Calculated results with some random noise added

approximate HSE06 hybrid DFT run on hafnia (HfO2) (space group Pca2_1), Hf vacancy adjacent to Hf-site Ti (VHf–TiHf) (remark: Ti_Hf–v_Hf(+2) can rearrange into a lower defect; the host may rearrange around Ti_Hf–v_Hf(+2); the host may rearrange around Ti_Hf–v_Hf(0); Ti_Hf–v_Hf can rearrange into a lower defect) finished: ε(+2/0) − Ev = 0.73 eV
approximate HSE06 hybrid DFT run on ordered Hf0.5Zr0.5O2 (space group Pc), Zr-site Y adjacent to O-site N (YZr–NO), ordered alloy phase finished: ε(+1/0) − Ev = 2.18 eV
approximate HSE06 hybrid DFT run on hexagonal lanthana (space group P-3m1), La-site Si adjacent to O-site F (SiLa–FO) (remark: some electrons of F_O–Si_La(-5) may be the host's own; F_O–Si_La(-5) may not be converged; the host may rearrange around F_O–Si_La(-5)) finished: ε(0/-5) − Ev = 5.37 eV
approximate HSE06 hybrid DFT run on α-aluminum oxide (space group R-3c), Al-site Si adjacent to Al-site Hf (SiAl–HfAl) finished: ε(0/-2) − Ev = 7.37 eV